Estimates, from a fitted model

In what follows, the ML-estimated C44 of Ni2.925Ca0.081Mg0.0414Mn0.0276Al1.9Si3O12 is taken as 150 GPa.
Reminder to self: ML-estimated elastic constant C44 of CaHgO2 = 6.3 GPa.